Estimates, from a fitted model

# ML-estimated formation energy [eV/at.]; ML-estimated bulk modulus [gigapascals]; ML-estimated melting temperature [kelvin]; ML-estimated Young's modulus [GPa]
CaNb4O11 (space group R32) is -3.00 168 1776 143
Ta5Ge3 is -0.40 209 2445 264
PbCo2Mn (space group Fm-3m, no. 225) is 0.02 144 1364 155
Li2Se2 is -1.04 27.5 896 40.3
CsH2F3 is -2.17 12.8 353 14.6
Al3HfS3F7 is -3.07 68 1306 110
TaBrO4 is -1.58 45.7 1020 69
Ga3La is -0.59 67 1394 101
SnAg2FeSe4 is -0.31 48.0 978 40.2
CrAsRu is -0.31 165 1622 205
barium hexafluoroplatinate (BaPtF6) is -2.61 42.5 912 49.1
Ir3Be2O8 is -1.47 244 1681 227
BiLiK2Cl6 is -1.70 19.7 748 24.3
S2GeAg4O10 is -1.16 63 924 42.6
Br3N is 0.20 8.0 249 13.0
RuBaF6 is -2.86 43.2 948 56
V7C3 is -0.50 238 2322 290
AlSrSiN3 is -1.50 159 2006 231
K3Nb2Se11 is -0.84 18.0 898 23.7
AgTeIO is -0.49 26.5 733 28.3
PrN5 is -0.19 56 943 62
AgCd2Cs3N6O13 is -0.72 30.3 670 32.0
Tl9Pr3Na2Br20 is -1.46 18.2 724 21.5
NiH6SO7 is -1.24 41.4 672 60
MoRh2B4 is -0.36 276 1938 359
Ca0.21Fe0.79O is -1.85 135 1672 150
S3PdB3 is -0.37 67 1116 94
TbAsS4 is -1.02 45.1 1191 50
NaSrNO4 is -1.67 42.7 989 51
Al2P3 is -0.58 83 1513 136
F8LaNaPb2 is -3.12 60 1108 64
Zr0.2603Ti0.754Al0.972O0.0137 is -0.47 106 1815 176